Predictions of a model fitted to DFT for materials that may not exist.

At the ML-DFT-r2SCAN level, a pair of Si_Pd and Pd_Si antisite defects in strontium palladium silicide (SrPd2Si2) [P4/mmm, no. 123] (charge: 0) shows a defect formation energy E_form of a closely spaced antisite pair of 1.12 eV.